Compound, Space group, System, Method, Remark, Result
hexagonal Sr3GaN3 (0001)/hexagonal SrIn2P2 (0001) interface, -, -, ML-r²SCAN+rVV10, this method failed a lab check, ideal work of separation 1.29 J/m^2
YScSe3, "C2/m, #12", "Mg substitutional on Sc, in the growth that favours it most", ML-r²SCAN+rVV10 with HSE06 band edges, further charges may be stable, defect formation energy at mid-gap 0.28 eV
WB contact on AlGaN2 (000-1), -, -, ML-r²SCAN with HSE06 band edges, this method failed a lab check, Schottky barrier to the conduction band 1.27 eV
Tb5As4Te, "Immm, #71", -, ML-DFT (r2SCAN), -, modulus of rigidity (G) 54 GPa
CaPb31Se32, "Pm-3m, #221", -, ML-hybrid DFT (HSE06), -, predicted bandgap 0.69 eV
SnC6P2H18Cl4, "P21/c, #14", -, ML-hybrid DFT (HSE06), -, predicted bandgap 4.35 eV
Nb2MoIn, P4/mmm, -, ML-DFT (r2SCAN), -, compression modulus 170 GPa
"a-Si-Ti-O-N (cation ratio Si:Ti = 90:10, N/(N+O) = 0.58)", -, -, ML-DFT (r2SCAN), a learned potential made the glass, DC dielectric constant 7.8
cubic SnP2O7, "Pa-3, #205", "paired Sn-on-P and P-on-Sn antisites, charge: 0", ML-DFT (r2SCAN), -, energy cost of swapping two nearby atoms 4.15 eV
tetragonal CrO2 (100)/cubic BaO (100) interface, -, -, ML-r²SCAN+rVV10 with HSE06 band edges, this method failed a lab check, Schottky barrier to the conduction band 2.67 eV
LaO(O3), "Pcca, #54", -, ML-DFT (r2SCAN), -, E_f -1.81 eV atom⁻¹
CoTiIn2, P4/mmm, -, ML-r²SCAN+rVV10, -, compression modulus 110 GPa
amorphous SiO2/HfO2 gate stack with 75% V–25% Nb oxide dipole layer, -, -, ML-DFT (r2SCAN), a learned potential made the glass; this method failed a lab check; the HfO2 is largely crystalline, ΔV_th -0.245 V
CdIn6SnP8, F-43m, -, ML-r²SCAN and r²SCAN+rVV10, -, static ε_r 12.9
La3Ag2Sn2As3S14, P-3, -, ML-r²SCAN and r²SCAN+rVV10, -, static ε_r 15.2
Pr4Al3Sn, "P4/mmm, #123", -, ML-DFT (r2SCAN), -, E_f -0.50 eV atom⁻¹